At the ML-r2SCAN level, the (011) surface of Ag2SnAu [Cmcm] shows a surface energy per unit area of 0.67 J m-2.

According to ML-r²SCAN+rVV10 with HSE06 band edges, the SiC(10−10) (4H structure)–Pd(001) interface has an n-type Schottky barrier height of 1.95 eV.

At the ML-r2SCAN level, Ca<sub>5</sub>TeSe<sub>4</sub> [P3m1] shows an ε<sub>∞</sub> (r2SCAN) of 4.16.

According to ML-r2SCAN, amorphous Ga/Al/Zn-doped In<sub>2</sub>O<sub>3</sub> (12 cation % Ga, 4 cation % Al and 4 cation % Zn) (remark: a learned potential made the glass) has an ε<sub>s</sub> of 15.3.